Machine-learning estimates for materials that may not exist.

* GaTeBr in Pbca, (001) surface: ML-r2SCAN+rVV10 VBM depth below vacuum 6.69 eV